Estimates, from a fitted model

Each compound, then its ML-estimated melting point T_m [K]
K3Sr6Nb7O25 is 1806
AlGd2 is 1352
In2AgS3I is 1054
V4Co is 1601
ScSCl is 1427
KBa2I5 is 891
Ba7Mg3Ti2Si6O26 is 1752
K0.97Tl0.03IO4 is 715
CIF is 359
HTeCN is 460
Mg17Y2 is 986
LiOSnN is 1557
V4MnAu3 is 1515
Nb2Sb3 is 1607
Lu26Pd8Pb9 is 1551
Mg57Ru13 is 1001
SiPdRh is 1636
Rb3InBr6 is 835
C19H15NSe6S4 is 539
TbAs12Ru4 is 1525
Cd2Sn is 522
Rb3CeBr6 is 942
LuNaH4 is 952
CuSb6 is 617